BePtS2 in P42/mmc, interstitial S by ML-r²SCAN+rVV10 with HSE06 band edges (remark: further charges may be stable) → transition level above valence band (+1/0) 0.48 eV
glassy Si₄₀N₆₀ (ρ = 2.982 g/cm³) by ML-r²SCAN+rVV10 (remark: a learned potential made the glass) → formation energy -1.04 eV/atom
Ba in Co at 550 K by ML-r2SCAN meta-GGA → free energy of segregation to grain boundaries -2.21 eV
AlO in Imm2, (110) surface, from the bulk band edges by ML-r2SCAN meta-GGA → ionization energy 5.19 eV
ScZr₂ in P6/mmm by ML-r²SCAN, quasi-harmonic to first order → mean linear thermal expansion at 300 K by r2SCAN 7.7 10⁻⁶/K
BN (0001) [P6₃/mmc]/RbTbS₂ (101̄4) [R3̄m], fit 2 by ML-r²SCAN+rVV10 with HSE06 band edges (remark: 4f levels left out) → valence offset (film less substrate) -1.57 eV
LaAm4N5 in I4/m by ML-r2SCAN meta-GGA → formation energy -1.32 eV/atom
Lu₁₆O₁₅Te₈S in Cm, (121̄)-oriented surface by ML-r2SCAN meta-GGA → surface energy 0.69 J/m2